* YSc2N3 (space group P-3m1), interstitial H: ML-DD-RSH-CAM (remark: further charges may be stable) trap level E_t − E_v (+/0) 0.9 eV
* CdAlSbTe (space group No. 160), gallium substituting for aluminum: ML-HSE (remark: further charges may be stable) trap level E_t − E_v (+/0) 0.0 eV
* SrCa₂Se₃ (space group No. 164), praseodymium substituting for calcium: ML-r2SCAN+rVV10 with HSE06 band edges (remark: further charges may be stable; 4f levels left out) trap level E_t − E_v (+/0) 2.8 eV
* MgScRhO₄ (space group No. 74), magnesium monovacancy: ML-DD-RSH-CAM (remark: further charges may be stable) trap level E_t − E_v (+/0) 0.8 eV